## a-SiO₂ with a Pb₃Sn metal gate
ML-r²SCAN results
remark: a learned potential made the glass; this method failed a lab check
effective work function: 3.96 eV

## a-HfO₂ with a crystalline Zr₃NbN₄ metal gate, with 2 O/nm² at the interface
ML-r²SCAN results
remark: a learned potential made the glass; this method failed a lab check
effective work function: 3.96 eV

## a-Al₂O₃ with a BeTl metal gate, with 2 O/nm² at the interface
ML-r²SCAN results
remark: a learned potential made the glass; this method failed a lab check
effective work function: 3.81 eV

## a-HfO₂ with an In₃Si metal gate
ML-r²SCAN results
remark: a learned potential made the glass; this method failed a lab check
effective work function: 3.97 eV